{"formula": "potassium copper vanadium fluoride (KCuVF7)", "sg": "C2/c, monoclinic", "xc": "ML-HSE06", "electronic permittivity": 2.4}
{"formula": "Al4Ge2S9", "sg": "P-3c1", "xc": "ML-HSE06", "electronic permittivity": 7.2}
{"formula": "calcium titanium zirconium nitride (Ca3Ti2ZrN6)", "sg": "C2/m, monoclinic", "xc": "ML-r2SCAN", "electronic permittivity": 10}
{"formula": "Sr8Mn6P5WO33", "sg": "P2/c, monoclinic", "xc": "ML-r2SCAN+U and PBEsol+U", "electronic permittivity": 4.0}